Surrogate-model predictions

formula  functional  remark  work of separation [J m⁻²]
P-3m1 Ba5Ta4O15(0001) on R-3m Ba3P2O8(0001)  ML-r²SCAN+rVV10  -  1.4
cubic YZn(111)/trigonal GaPO₄(0001) interface  ML-r²SCAN+rVV10  this method failed a lab check: work of separation  3.6